ML-r2SCAN predicts that ErCoGe2 [Cmcm, no. 63] has an imaginary part of the dielectric function at 633 nm of 11. ML-r2SCAN predicts that Au8Ag5 [I-43m] has a tensile modulus of 73 GPa.